## junction between MgSe and GaAs on InP(001)
ML-HSE06 + SOC results
remark: this method failed a lab check
conduction band offset (second layer relative to the first layer): -0.77 eV

## YbAl8Ni2Pt8Au10 (space group P1)
ML-DFT (r2SCAN) results
compression modulus: 165 GPa